# A fitted model's guesses for materials that may not exist (not simulated directly)

compound	functional	remark	ideal work of separation (W_sep) [J m⁻²]
HfMo2(111) (Fd-3m) covered by RuO2(110) (P4_2/mnm)	ML-r²SCAN+rVV10	this method failed a lab check	5.69
AlInN2(100) (Pmc2_1) [wurtzite (11-20)] covered by CsBr(110) (Pm-3m), coincidence cell 3	ML-r²SCAN+rVV10	this method failed a lab check	0.52
P63mc ZnO(0001)A on I-42d CuInS2(110), fit 2	ML-r²SCAN+rVV10	this method failed a lab check	1.31
Pm-3m NdZn(100) on P-43m Cu3VS4(110)	ML-r²SCAN+rVV10	this method failed a lab check	2.28
RbIO3(11-20) (R3m) covered by Cu2HgGeS4(001) (I-42m)	ML-r²SCAN+rVV10	this method failed a lab check	0.40
Pnma IrGe(001) on Fm-3m PbS(100)	ML-r²SCAN+rVV10	this method failed a lab check	1.03
SrP(10-10) (P-62m) covered by CoCr2O4(100) (Fd-3m)	ML-r²SCAN+rVV10	this method failed a lab check	2.30
SiO2(10-11) (P3_221) covered by Lu2WO6(001) (P2/c), coincidence cell 2	ML-r²SCAN+rVV10	this method failed a lab check	3.02